{"compound": "KGeP", "space_group": "P63mc", "method": "ML-r2SCAN+rVV10 and r2SCAN", "(e_31,f²/ε)_max [GPa]": 0.38}
{"compound": "K6MgS4", "space_group": "P6_3mc, no. 186", "method": "ML-r2SCAN+rVV10 and r2SCAN", "(e_31,f²/ε)_max [GPa]": 1.32}
{"compound": "Al6Cd3Ge6Te9Pb2Se11", "space_group": "I-4c2, no. 120", "method": "ML-DFT (r2SCAN)", "(e_31,f²/ε)_max [GPa]": 0.16}
{"compound": "LaSc3AlAgS8", "space_group": "C2", "method": "ML-r2SCAN and HSE06", "(e_31,f²/ε)_max [GPa]": 1.57}
{"compound": "Gd3CuSnS7", "space_group": "P6_3, no. 173", "method": "ML-r2SCAN and HSE06", "(e_31,f²/ε)_max [GPa]": 3.98}
{"compound": "NaO3", "space_group": "Imm2", "method": "ML-r2SCAN and HSE06", "(e_31,f²/ε)_max [GPa]": 6.24}
{"compound": "BaCaBiSbO6", "space_group": "C2", "method": "ML-DFT (r2SCAN)", "(e_31,f²/ε)_max [GPa]": 3.31}
{"compound": "Cs4RaSn3Se9", "space_group": "R3", "method": "ML-r2SCAN+rVV10 and r2SCAN", "(e_31,f²/ε)_max [GPa]": 0.29}
{"compound": "Mg2Ge2AsP3", "space_group": "C2, no. 5", "method": "ML-DFT (r2SCAN)", "(e_31,f²/ε)_max [GPa]": 0.33}
{"compound": "phosphorus trioxide (P2O3)", "space_group": "P2_1, no. 4", "method": "ML-r2SCAN+rVV10 and r2SCAN", "(e_31,f²/ε)_max [GPa]": 1.17}
{"compound": "W2SeS3", "space_group": "P3m1, no. 156", "method": "ML-r2SCAN+rVV10 and r2SCAN", "(e_31,f²/ε)_max [GPa]": 0.13}
{"compound": "Ho3AlO6", "space_group": "Cmc21", "method": "ML-DFT (r2SCAN)", "(e_31,f²/ε)_max [GPa]": 1.92}
{"compound": "CdZn4Te4S", "space_group": "Imm2, no. 44", "method": "ML-DFT (r2SCAN)", "(e_31,f²/ε)_max [GPa]": 0.00}
{"compound": "NaLiMgSn", "space_group": "F-43m, no. 216", "method": "ML-DFT (r2SCAN)", "(e_31,f²/ε)_max [GPa]": 0.10}
{"compound": "La2AgInO5", "space_group": "Cmc21", "method": "ML-DFT (r2SCAN)", "(e_31,f²/ε)_max [GPa]": 2.35}
{"compound": "Sn4Se3S5", "space_group": "P3m1", "method": "ML-r2SCAN+rVV10 and r2SCAN", "(e_31,f²/ε)_max [GPa]": 0.04}